# Learned estimates of DFT results for known or invented materials

Q: What does ML-DD-RSH-CAM with spin-orbit coupling give for RbNa₂P (P2₁3)?
A: The estimated bandgap energy is 1.7 eV.

Q: What does ML-HSE06 give for CaGa₅CuO₁₀ (Pna2₁)?
A: The estimated bandgap energy is 2.5 eV.

Task: estimate the ML-HSE06 result for GaTiSe₃ (Pnma).
Answer: estimated bandgap energy 1.2 eV

Q: What does ML-HSE06 give for SrLa2CoS5 (I4/mcm)?
A: The estimated bandgap energy is 2.2 eV.

Q: What does ML-HSE06 give for Rb₂PaF₆ (P4₂/mnm)?
A: The estimated bandgap energy is 2.9 eV.

Q: What does ML-HSE06 give for Li₁₂CeSmHf₁₂Mg₂Ta₂ (P4mm) (remark: 4f levels left out)?
A: The estimated bandgap energy is 0.0 eV.

Q: What does ML-HSE06 give for BaMgZnGa₂N₄ (P2/m)?
A: The estimated bandgap energy is 2.4 eV.

Task: estimate the ML-HSE06 result for TlIn7Te8Se4 (P1).
Answer: estimated bandgap energy 1.3 eV